Machine-learning estimates, not calculations

Compound & Functional & Remark & Work of separation [J/m²] \\
\hline
cubic Ca (110) with a cubic LaPb3 (110) overlayer & ML-estimated r2SCAN+rVV10 & - & 1.75 \\
P42/mmc PtS(101) on Fm-3m Rb2O(110) & ML-estimated r2SCAN+rVV10 & - & 1.09 \\
hexagonal Pt2B (0001) with a trigonal Ti6O (0001) overlayer & ML-estimated r2SCAN+rVV10 & - & 5.93 \\
hexagonal CdS (11-20) with a fcc Co (100) overlayer & ML-estimated r2SCAN+rVV10 & this method failed a lab check: work of separation & 2.13 \\
CuAu (101)/HfSiO4 (101) interface & ML-estimated r2SCAN+rVV10 & this method failed a lab check: a work of adhesion's change between two substrates & 0.99 \\
α-MoGe2 (001) with an AuCu3-type TmIn3 (110) overlayer & ML-estimated r2SCAN+rVV10 & - & 2.43 \\
Fm-3m Al(111) on I-42d CuBS2(110) & ML-estimated r2SCAN+rVV10 & this method failed a lab check: work of separation & 0.63 \\
cubic YB12 (111) with a cubic PrB6 (111) overlayer & ML-estimated r2SCAN+rVV10 & - & 3.09 \\